Estimates, from a fitted model

Columns: ML-estimated Debye temperature [K]; ML-estimated highest phonon frequency [cm⁻¹]
Pd3 Re7 is 414, 210
Sr₂.₉Ba₀.₁AlNiO₆ is 417, 710
In2 Pt1 S4 is 217, 360
orthorhombic Cl2 F6 H1 Sb1 (Cmce, no. 64) is 163, 1800
Ag2 Gd1 Si1 is 241, 260
CoRuP is 399, 440
Ti₂.₂₅Nb₀.₇₅Co₅B₂ is 545, 590
Ca2TiTcO6 is 578, 800
Ba1 Cu3 O12 Ru4 is 472, 640
Dy2P is 280, 260
Be13 Pr1 is 890, 870
Ir7 Yb3 is 225, 210
Nb1 Si1 Zr1 is 423, 390
ZrNi2Si is 403, 330
Ca1 Cu2 is 265, 220
ordered Cd₀.₅Hg₀.₅Ag₂SeS is 156, 300